These calculated values have been blurred a little, so none is exact.

Method: approximate r²SCAN; property: segregation energy E_seg from the GaAs interior; structure: the Sb-on-As substitutional defect at the interface of Al0.25Ga0.75As on (001)-oriented GaAs (areal density 1.56 × 10¹⁴ cm⁻²); value: about 0.06 eV.
The short answer is that the approximate HSE segregation energy E_seg from the Al0.25Ga0.75N interior for P in place of N at the interface of Al0.25Ga0.75N on GaN(0001) (2.85×10¹⁴ per cm²) is -0.3 eV.
Approximate r²SCAN segregation energy E_seg from the GaN interior for the O-on-N substitutional defect at the interface of Al0.25Ga0.75N on (0001)-oriented GaN (areal density 0.95 × 10¹⁴ cm⁻²): about 0.08 eV.
With approximate r²SCAN, the segregation energy E_seg from the GaAs interior for interstitial fluorine at the interface of GaAs grown on (001)-oriented germanium (areal density 0.78 × 10¹⁴ cm⁻²) is about -0.2 eV.
Property: segregation energy E_seg from the In0.5Ga0.5P interior; system: the S-on-P substitutional defect at the interface of In0.5Al0.5P on (001)-oriented In0.5Ga0.5P (areal density 1.55 × 10¹⁴ cm⁻²); approximate HSE value: 0.00 eV.
For Te_Ge or Te_Si at the interface between Si and the Si0.75Ge0.25(001) substrate (areal density 0.83 × 10¹⁴ cm⁻²) (remark: the alloy is an ordered stand-in), the approximate r²SCAN E_seg (from bulk Si) is 0.07 eV.
In this work, the E_seg (from bulk Ge) for Sb incorporated on Ge or Si sites at the boundary between the Ge layer and the underlying Si(001) (areal density 1.69 × 10¹⁴ cm⁻²) at the approximate HSE level is -0.08 eV.
The segregation energy E_seg from the In0.5Ga0.5P interior that approximate r²SCAN assigns to Cu as an interstitial at the interface of In0.5Al0.5P on In0.5Ga0.5P(001) (0.78×10¹⁴ per cm²) is -0.21 eV.
The approximate r²SCAN number for the E_seg (from bulk Si) of Bi incorporated on Ge or Si sites at the boundary between the Ge layer and the underlying Si(111) (areal density 1.95 × 10¹⁴ cm⁻²) is about 0.1 eV.
Approximate r²SCAN | the C-on-As substitutional defect at the interface of Al0.25Ga0.75As on (001)-oriented GaAs (areal density 1.56 × 10¹⁴ cm⁻²) | segregation energy E_seg from the GaAs interior | about -0.14 eV
Approximate HSE E_seg (from bulk Ge) for H as an interstitial at the interface of Ge on Si(110) (1.59×10¹⁴ per cm²): 0.10 eV.
Approximate r²SCAN E_seg (from bulk Si) for Al_Ge or Al_Si at the interface between Si and the Si0.75Ge0.25(001) substrate (areal density 1.66 × 10¹⁴ cm⁻²) (remark: the alloy is an ordered stand-in): -0.19 eV.
